Properties predicted by machine learning for real and hypothetical materials (not first-principles results):

MgZn3Ga2Sb2O12 (R3m) / ML-r2SCAN+U / conduction-band effective mass 0.270 mₑ
amorphous Fe29B49Co16Zr6 / ML-r2SCAN meta-GGA (remark: a learned potential made the glass) / ρ 6.77 g/cc
BeAl5SnPS8 (P-1) / ML-DFT (PBEsol) / formation energy per atom -0.92 eV per atom
P21/c LaTaO4(001) on Pna21 ZnSiN2(010) / ML-r2SCAN+rVV10 with HSE06 band edges / valence band offset E_v(LaTaO4) − E_v(ZnSiN2) -1.04 eV
a-(Ta2O5)0.639(HfO2)0.311(ZrO2)0.049 / ML-r2SCAN with HSE06's shift (remark: a learned potential made the glass; this method failed a lab check) / predicted optical band gap (Tauc) 4.71 eV
In0.5Al0.3125Ga0.1875As/InxGa1−xAs (x = 0.5), coherently strained to (001)-oriented GaAs / ML-HSE06+SOC (remark: this method failed a lab check) / conduction band offset E_c(In0.5Ga0.5As) − E_c(In0.5Al0.3125Ga0.1875As) -0.28 eV
cubic ZrIr3 (100)/tetragonal InGaAs2 (100) [zincblende (110)], lattice match 2 / ML-r2SCAN+rVV10 (remark: this method failed a lab check) / work of separation 3.28 J/m2
Dy4PtTe2S (P2/m) / ML-HSE06 hybrid DFT (remark: 4f levels left out) / predicted bandgap 0.00 eV
Bi2CaGeO6 (R3) / ML-r2SCAN meta-GGA (remark: without LO-TO splitting) / highest-frequency Γ mode without LO–TO splitting 656 cm⁻¹
NbMoNi6 (Pmm2), (110) surface / ML-r2SCAN meta-GGA / workfunction 4.71 eV
Ni(111) on ZnF2(100) (rutile structure) / ML-r2SCAN+rVV10 (remark: this method failed a lab check) / work of separation 0.78 J/m2
LaYTe3 (Cmcm), Mg incorporated on the La sublattice, Δμ at the growth limit of lowest defect ΔH_f / ML-r2SCAN+rVV10 with HSE06 band edges (remark: further charges may be stable) / defect formation energy at mid-gap 0.94 eV
a-(MgO)0.765(Al2O3)0.198(La2O3)0.037 / ML-HSE06 hybrid DFT (remark: a learned potential made the glass) / predicted band gap including tail states 4.69 eV
a-Sb41Te22Se12S25 (at.%) / ML-r2SCAN+rVV10 (remark: a learned potential made the glass) / formation energy -0.11 eV per atom
ordered Ba0.75Ca0.25O (Cmmm), Ba self-interstitial / ML-HSE06 hybrid DFT (remark: further charges may be stable) / charge-state transition level (+1/0) referenced to the VBM 3.37 eV
CaMg2As2 (P-3m1), Ca self-interstitial / ML-HSE06 hybrid DFT (remark: further charges may be stable) / charge-state transition level (+1/0) referenced to the VBM 1.93 eV
Ti3PdO (I4/mcm), (102) facet / ML-r2SCAN meta-GGA / workfunction 3.68 eV
AlAs1−xPx (x = 0.125)/AlxGa1−xAs (x = 0.1875), coherently strained to (110)-oriented GaAs / ML-HSE06+SOC (remark: this method failed a lab check) / valence band offset E_v(AlAs0.875P0.125) − E_v(Al0.1875Ga0.8125As) -0.53 eV
MgScZrInO6 (R3) / ML-HSE06 hybrid DFT / predicted bandgap 5.63 eV
RbKSnS3 (P-1) / ML-HSE06 hybrid DFT / predicted bandgap 3.31 eV
orthorhombic Ta3N5 (023) on a hexagonal MoTe2 (0001) substrate / ML-r2SCAN+rVV10 with HSE06 band edges / valence band offset E_v(Ta3N5) − E_v(MoTe2) -0.66 eV
B7AsO12 (P2_1/c), (100) facet / an ML model of the study of adsorption in HSE06+D4 (starting from r2SCAN's structures) / H adsorption energy (HSE06+D4) 1.26 eV
Lu4Hf6NiPd3Ru5 (Ima2) / ML-r2SCAN meta-GGA / predicted bandgap 0.00 eV
Dy3MnAlS7 (P6_3) / ML-r2SCAN meta-GGA / conduction-band effective mass 2.9 mₑ
Cs2SnI2Cl4 (I4/mmm) / ML-r2SCAN+rVV10 / formation energy per atom -1.58 eV per atom
CoAuO2 (Cmmm), (010) surface / ML-r2SCAN meta-GGA / E_surf 0.67 J/m2
Ni15CoSi8O32 (C2/m) / ML-r2SCAN+U / conduction-band effective mass 12.3 mₑ
alpha-cadmium diphosphide, C incorporated on the P sublattice / ML-HSE06 hybrid DFT (remark: further charges may be stable) / charge-state transition level (0/-1) referenced to the VBM 0.54 eV
HoPt2In (Pnma), neutral Pt vacancy defect, at the Pt-rich extreme / ML-r2SCAN meta-GGA / energy of formation 1.60 eV
InxGa1−xP (x = 0.4375)/AlP, coherently strained to (001)-oriented GaP / ML-HSE06+SOC (remark: this method failed a lab check) / conduction band offset E_c(AlP) − E_c(In0.4375Ga0.5625P) -0.46 eV
In2FeIr5B2 (P4/mbm), (110) facet / an ML model of the study of adsorption in HSE06+D4 (starting from r2SCAN's structures) / S adsorption energy (HSE06+D4) -2.04 eV
La3GdY15LuO30 (C2/c) / ML-HSE06 hybrid DFT / high-frequency dielectric constant ε_∞ 3.61